According to ML-r2SCAN meta-GGA, Bi$_6$InIr$_4$ (space group I$\bar{4}$2m) has a highest plasma frequency of 2.70 eV. According to ML-HSE06 hybrid DFT, the Sn$_\text{Th}$ defect in ThGd$_2$SrRb$_4$O$_8$ (space group C2/m) (remark: further charges may be stable) has a transition level below conduction band (+1/0) of 4.11 eV.